Crystal	Space group	Theory	Result
Zr3GaTe7Pd7	P63/mmc	ML-r2SCAN, quasi-harmonic to first order	mean linear thermal expansion at 300 K by r2SCAN 12.4 10⁻⁶/K
TlSr2SbO6	P21/c	ML-DFT-r2SCAN	mean linear thermal expansion at 300 K 9.2 ppm/K
LiBeP	P4/nmm	ML-r2SCAN, quasi-harmonic to first order	mean linear thermal expansion at 300 K by r2SCAN 19.8 10⁻⁶/K
ZnGeSeO6	P312	ML-r2SCAN, quasi-harmonic to first order	mean linear thermal expansion at 300 K by r2SCAN 9.1 10⁻⁶/K
AgGe3O7	P42/mnm	ML-DFT-r2SCAN	mean linear thermal expansion at 300 K 5.6 ppm/K
ordered Zr0.5Ti1.5Bi	C2/m	ML-r2SCAN, quasi-harmonic to first order	mean linear thermal expansion at 300 K by r2SCAN 10.8 10⁻⁶/K
LaMg2Pd	Cmcm	ML-DFT-r2SCAN	mean linear thermal expansion at 300 K 14.5 ppm/K
V2WO8	P212121	ML-r2SCAN, quasi-harmonic to first order	mean linear thermal expansion at 300 K by r2SCAN 9.2 10⁻⁶/K
Ga7Ge2	C2/m	ML-r2SCAN, quasi-harmonic to first order	mean linear thermal expansion at 300 K by r2SCAN 18.2 10⁻⁶/K
ScGa3Te6	P-31c	ML-r2SCAN, quasi-harmonic to first order	mean linear thermal expansion at 300 K by r2SCAN 13.0 10⁻⁶/K
C6H6N2O	P21/c	ML-r2SCAN, quasi-harmonic to first order	mean linear thermal expansion at 300 K by r2SCAN 21.8 10⁻⁶/K
Hf4Ni4Si7	I4/mmm	ML-r2SCAN, quasi-harmonic to first order	mean linear thermal expansion at 300 K by r2SCAN 8.6 10⁻⁶/K
Lu8SCl16O3	Pccm	ML-r2SCAN, quasi-harmonic to first order	mean linear thermal expansion at 300 K by r2SCAN 13.5 10⁻⁶/K
Li2GeSe3	Imm2	ML-r2SCAN, quasi-harmonic to first order	mean linear thermal expansion at 300 K by r2SCAN 15.2 10⁻⁶/K
ordered InSb0.25P0.75	P-43m	ML-r2SCAN, quasi-harmonic to first order	mean linear thermal expansion at 300 K by r2SCAN 5.3 10⁻⁶/K
ZrFeC	P-62m	ML-r2SCAN, quasi-harmonic to first order	mean linear thermal expansion at 300 K by r2SCAN 6.9 10⁻⁶/K
YScAu	P-62m	ML-DFT-r2SCAN	mean linear thermal expansion at 300 K 11.1 ppm/K
Cs3PtO2	Pnnm	ML-r2SCAN, quasi-harmonic to first order	mean linear thermal expansion at 300 K by r2SCAN 24.8 10⁻⁶/K
Be5Cr3Se2O20	P3121	ML-r2SCAN, quasi-harmonic to first order	mean linear thermal expansion at 300 K by r2SCAN 11.5 10⁻⁶/K
MgZn7Se8F48	Pn-3m	ML-DFT-r2SCAN	mean linear thermal expansion at 300 K 18.5 ppm/K
BiP2O6	Aea2	ML-DFT-r2SCAN	mean linear thermal expansion at 300 K 10.7 ppm/K
A15 V3Al	-	ML-DFT-r2SCAN	mean linear thermal expansion at 300 K 8.3 ppm/K
CaHo2B36	R-3m	ML-r2SCAN, quasi-harmonic to first order	mean linear thermal expansion at 300 K by r2SCAN 3.7 10⁻⁶/K
CoMo2Rh	Pm-3m	ML-r2SCAN, quasi-harmonic to first order	mean linear thermal expansion at 300 K by r2SCAN 7.9 10⁻⁶/K
Sr3NiO4	R-3	ML-r2SCAN+U	mean linear thermal expansion at 300 K 13.1 ppm/K
BaMg2As2	Pnma	ML-DFT-r2SCAN	mean linear thermal expansion at 300 K 13.9 ppm/K
Zr9Tl6Ni7B15	P-3m1	ML-r2SCAN, quasi-harmonic to first order	mean linear thermal expansion at 300 K by r2SCAN 9.4 10⁻⁶/K
BaWO4	I41/a	ML-r2SCAN, quasi-harmonic to first order	mean linear thermal expansion at 300 K by r2SCAN 11.4 10⁻⁶/K
LaRbO2	P63/mmc	ML-r2SCAN, quasi-harmonic to first order	mean linear thermal expansion at 300 K by r2SCAN 14.0 10⁻⁶/K
Ga3Zn	Fm-3m	ML-r2SCAN, quasi-harmonic to first order	mean linear thermal expansion at 300 K by r2SCAN 27.5 10⁻⁶/K
Lu3InC	Cmcm	ML-r2SCAN, quasi-harmonic to first order	mean linear thermal expansion at 300 K by r2SCAN 8.9 10⁻⁶/K
Fe5SiNi2	I4/mcm	ML-DFT-r2SCAN	mean linear thermal expansion at 300 K 12.0 ppm/K